Gd3Ta4O3 (space group C2/m) | ML-r2SCAN | heat of formation -1.71 eV per atom
SrLa2Cr3Cl5O6 (space group C2/c) | ML-r2SCAN | hole effective mass 12.8 m₀
crystalline Ti3HfN4 on amorphous HfO2 | ML-r2SCAN (remark: a learned potential made the glass) | work of separation W_sep without relaxation 2.01 J m-2
a-Al26Se46S28 (at.%) | ML-r2SCAN with HSE06's shift (remark: a learned potential made the glass; this method failed a lab check) | estimated Tauc gap 1.87 eV